Estimates, from a fitted model

ML-estimated low-frequency dielectric constant:
FeK2F4 | 7.0
BaAgBi3F12 | 21.3
BeGaMoO5H | 9.8
Al2Cr3MoO14 | 7.4
CdNbLiO4 | 14.9
sodium barium orthovanadate (NaBaVO4) | 11.4
Cs2B2P2O7 | 5.8
WSO6 | 16.8